Surrogate-model predictions

## I4/mmm Gd$_2$BiO$_2$(001) covered by P$\bar{4}$2$_1$c Pd$_4$Se(100)
ML-r2SCAN+rVV10 results
W$_{sep}$: 3.5 J/m2

## C2/c LuNbO4(010) on P63/mmc YCuO2(10-10)
ML-r2SCAN+rVV10 results
W$_{sep}$: 1.3 J/m2

## P6/mmm NbAu$_2$(10$\bar{1}$0) covered by P6$_3$/mcm Hf$_5$Al$_3$N(0001)
ML-r2SCAN+rVV10 results
W$_{sep}$: 4.2 J/m2

## Cmcm Hf3AlN(021) on Cmcm CsCuO(100)
ML-r2SCAN+rVV10 results
remark: this method failed a lab check: work of separation
W$_{sep}$: 1.6 J/m2